All results below come from a machine-learned surrogate that estimates what the named method would give; none is a calculation or measurement. Some random noise has been added.

Within the surrogate HSE06 approximation, the neutral-state binding energy for Pt at a site normally held by In and one B atom in an interstitial position in adjacent positions in the crystalline InGaZnO4, with Ga and Zn ordered in rows lattice takes the value 1.1 eV.
Within surrogate HSE06, the neutral binding energy (referenced to the two isolated neutral defects, positive if pairing is favoured) for a vacancy left by a missing S atom directly beside Cu substituting for Mo in monolayer MoS2 comes to 2.5 eV.
Method: surrogate r2SCAN; property: segregation energy (final minus initial energy as the dopant leaves the semiconductor interior for the best interface site); structure: one Ni atom in an interstitial position in the interfacial region of Pd (fcc)/Si(110) (remark: an idealized interface); value: about -1.17 eV.
The surrogate r2SCAN+rVV10 data give the relaxed separation work (lower of the values for leaving the impurity on the film or on the substrate) for a layer of Y(0001) on a substrate of anti-CdI2-type Ta2C(01-11) with H impurities at 1.3e15 cm⁻² sandwiched between them (remark: this method has passed no lab check, and failed one on pairs that react) as about 2.3 J/m².
For Cr(110) on Zr-ended 211 MAX-type Zr2SnC(0001) with Cl at a dose of 1.2e15 cm^-2 where the two meet (remark: this method has passed no lab check, and failed one on pairs that react), surrogate r2SCAN+rVV10 gives the relaxed interfacial work of separation as 1.00 J/m².
Checked the surrogate r2SCAN interfacial work of separation for an overlayer of Pt3Sn(111) on SiO2(0001) (quartz structure) with C at an areal density of 4.9 nm^-2 at the buried interface (remark: not checked against measurements) and got 0.19 J/m2.
Result for N substituting for Ge at the boundary between Ge(110) and a film of Ru2Si (remark: an idealized interface), surrogate r2SCAN level, interfacial segregation energy (energy at the preferred interface site, taking the semiconductor interior as zero): about -1.1 eV.
This section concerns the dopant-decorated vacancy Ga3V in Si (Fd-3m) with Pt at an interstitial site attached, whose neutral-interstitial binding energy in surrogate HSE06 is 3.46 eV.
